Fe1 In6 Mg2 O15 Ta1 | ML-estimated shear modulus | 87 GPa
RbMnI3 | ML-estimated atomic volume Ω | 39 Å³
Ag1 Ba1 S3 Sc1 | ML-estimated band gap | 1.70 eV
In2FePdS5 | ML-estimated formation enthalpy | -0.72 eV/atom
Ir0.58Rh0.342Pd0.018Se2 | ML-estimated band gap | 0.96 eV
Al3 Na1 P2 S10 (No. 88) | ML-estimated band gap | 2.95 eV
Co1 Tl1 | ML-estimated atomic volume Ω | 17.2 Å³
Cu2 S2 Se2 Sn1 Zn1 (No. 31) | ML-estimated band gap | 1.33 eV
Ag1 F4 Ho1 | ML-estimated elastic constant c11 | 150 GPa
C1 F1 Nd1 O3 | ML-estimated bulk modulus | 110 gigapascals
B3 O10 Pr1 Sr4 | ML-estimated dielectric constant | 10.8
Hf4 In1 N5 Ti1 | ML-estimated Young's modulus | 300 GPa
Ba1 Ge3 Li1 Nd1 O9 | ML-estimated atomic volume Ω | 13.9 Å³
C1 Ce1 | ML-estimated bulk modulus | 90 gigapascals
La0.17Ca0.83B6 | ML-estimated work function Φ | 2.94 electron volts
Bi1 H2 | ML-estimated bulk modulus | 8 gigapascals